These calculated values have been blurred a little, so none is exact

H interstitial migration in β-Si<sub>3</sub>N<sub>4</sub> (P6<sub>3</sub>/m, hexagonal) (q = +1) was studied in approximate HSE06, where its migration energy along [0 0 1] equals 1.13 eV.
Ru interstitial migration in α-quartz GeO<sub>2</sub> (P3<sub>1</sub>21, trigonal) (q = +2, unpaired electrons: 2) was studied in approximate HSE06 (remark: If the spin changes on the way, to 4 unpaired electrons, the barrier in r2SCAN could be as low as 0.44 eV; If the spin changes on the way, to 4 unpaired electrons, the barrier in HSE06 could be as low as 0.42 eV), where its migration energy along [0 0 1] equals 0.66 eV.
Br interstitial migration in zinc-blende BAs (F-43m, cubic) (q = +1) was studied in approximate HSE06, where its 3D migration barrier equals 1.35 eV.
Within approximate r2SCAN, Ti interstitial migration in bulk 2H-WS<sub>2</sub> (P6<sub>3</sub>/mmc, hexagonal) (q = +2, unpaired electrons: 2) (remark: r2SCAN's barrier changed by -0.15 eV from the smaller supercell to the larger, so it may not be converged in the cell's size) is found to have a migration energy for two-dimensional diffusion in the (0 0 1) plane of 0.78 eV.
Within approximate r2SCAN, Cr interstitial migration in ordered zinc-blende InGaAs<sub>2</sub> (P-4m2, tetragonal) (q = +1, unpaired electrons: 5) is found to have a migration energy for two-dimensional diffusion in the (0 0 1) plane of 0.78 eV.
Pd interstitial migration in 4H-SiC (P6<sub>3</sub>mc, hexagonal) (q = 0) was studied in approximate r2SCAN, where its migration energy for two-dimensional diffusion in the (0 0 1) plane equals 0.83 eV.
Mg interstitial migration in monoclinic ZrO<sub>2</sub> (P2<sub>1</sub>/c, monoclinic) (q = +2) was studied in approximate r2SCAN, where its 3D migration barrier equals 2.77 eV.
Zr interstitial migration in monoclinic HfO<sub>2</sub> (P2<sub>1</sub>/c, monoclinic) (q = +2) was studied in approximate HSE06, where its migration energy along [1 0 1] equals 2.47 eV.
W interstitial migration in anatase TiO<sub>2</sub> (I4<sub>1</sub>/amd, tetragonal) (q = +4) was studied in approximate HSE06, where its 3D migration barrier equals 2.23 eV.
V<sub>Al</sub>-mediated Si<sub>Al</sub> diffusion in wurtzite AlN (P6<sub>3</sub>mc, hexagonal) (q = -2) was studied in approximate r2SCAN, where its migration energy for two-dimensional diffusion in the (0 0 1) plane equals 3.25 eV.
Sb interstitial migration in zinc-blende GaP (F-43m, cubic) (q = -1) was studied in approximate r2SCAN, where its 3D migration barrier equals 1.88 eV.
In interstitial migration in β-Ga<sub>2</sub>O<sub>3</sub> (C2/m, monoclinic) (q = +3) was studied in approximate r2SCAN (remark: In r2SCAN a form with the displaced host atom further from the guest, or the host further rearranged, lies up to 0.2 eV below the lowest compact form), where its migration energy along [0 1 0] equals 0.8 eV.
Sn interstitial migration in zircon-type HfSiO<sub>4</sub> (I4<sub>1</sub>/amd, tetragonal) (q = 0) was studied in approximate r2SCAN (remark: The lowest form's or the saddle's largest moves, in the smaller cell and then in HSE06, add up to over 0.8 Å, so HSE06's value is less sure), where its migration energy along [0 0 1] equals 0.68 eV.